Si$_2$N$_2$O(110)/Cd(0001) interface by ML-r2SCAN+rVV10 (remark: this method failed a lab check) => work of separation 1.01 J/m²